Pb2 Rb2 Se3 (space group P2_1/c)
functional: ML-r2SCAN+rVV10
remark: without LO-TO splitting
highest phonon wavenumber at q = 0 (without LO–TO splitting): 175 cm-1